These calculated values have been blurred a little, so none is exact.

The value we adopt for the approximate DFT-r2SCAN unrelaxed work of separation of TiZr on amorphous HfO2 (remark: a learned potential made the glass) is about 3.60 J/m².
The approximate r2SCAN+rVV10 functional places the unrelaxed work of separation for monolayer MoSSe (Se side down) on HfN(100) at 1.41 J/m².
In the approximate DFT-HSE06 description of Ge on Al's site next to Ge on Al's site in alpha-Al2O3 (R-3c), the metastable transition level below conduction band (+2/+1) is 2.83 eV.
Density functional theory with approximate DFT-HSE06 puts the binding energy (positive if they attract) (Fermi level at mid-gap) for the B–H complex (B_Si–Hᵢ) in Si at about 1.01 eV.
Within the approximate r2SCAN with HSE06 band edges approximation, the hole barrier for the WSi₂/CdS(10-10) interface (remark: this method failed a lab check: a barrier's change between two contacts on one III–V crystal; this method failed a lab check: a barrier's change between two nitrides or other such compounds on Si or Ge) takes the value 1.74 eV.
Property: lowest energy found relative to the nearest pair (charge +1, 4.81 Å apart); system: N on O's site next to W on Hf's site in HfZrO4 (Pc, an ordered alloy) (remark: a level of N_O–W_Hf may be missing); approximate DFT-r2SCAN value: 1.42 eV.
Approximate DFT-HSE06 predicts the binding energy (positive if they attract) (between neutral defects) for the vacancy–H complex (V_Cd–Hᵢ) in CdTe to be about 1.78 eV.
Turning to P63/mmc WS2(0001) on P42/nmc ZrO2(101), the approximate r2SCAN+rVV10 with HSE06 band edges conduction offset (film less substrate) amounts to about -1.5 eV.
The valence offset (film less substrate) obtained with approximate r2SCAN+rVV10 with HSE06 band edges for SiC(110) [F-43m] on an AlP(110) [F-43m] substrate is -0.1 eV.
Based on approximate DFT-HSE06, the binding energy (positive if they attract) (between neutral defects) for the N–vacancy complex (N_O–V_O) in cubic Y₂O₃ is estimated at about 2.50 eV.
With exchange and correlation described by approximate r2SCAN+rVV10, the unrelaxed work of separation for monolayer MoSSe (S side down) on TiC(100) is about 0.63 J/m².
If you need the binding energy (positive if they attract) (S_As(+1) + Si_In(+1) → S_As–Si_In(+2)) for the S–Si complex (S_As–Si_In) in CuAu-type In₀.₅Ga₀.₅As (an ordered alloy), approximate DFT-HSE06 gives about -0.46 eV.
Next is Ga on Hf's site next to W on Hf's site in HfZrO4 (Pc, an ordered alloy) (remark: a level of Ga_Hf–W_Hf may be missing), where approximate DFT-HSE06 puts the binding energy (positive if they attract) (between neutral defects) at 3.29 eV.
Evaluating the conduction offset (film less substrate) for ScAlN₂(100) [Pmc2₁] [wurtzite (11-20)] on a CdTe(110) [F-43m] substrate with approximate r2SCAN+rVV10 with HSE06 band edges gives 2.7 eV.
Estimated transition level below conduction band (-1/-3) for a vacancy on the La sublattice (V_La) in A-La₂O₃ (remark: the host may rearrange around v_La(-1)) (approximate DFT-HSE06): 3.4 eV.
